# ML estimates for materials that may not exist (not first-principles results)

crystal & space group & theory & intensity reflection coefficient at 633 nm [%] \\
\hline
Zr9Mo2WC12 & Immm & ML-r²SCAN & 43.5 \\
Sc$_{3}$MgPd$_{4}$ & R$\bar{3}$m & ML-r²SCAN & 59.7 \\